ML-r²SCANh gives LiMg4AlSb2Te9 in I-4 a predicted band gap of 1.8 eV.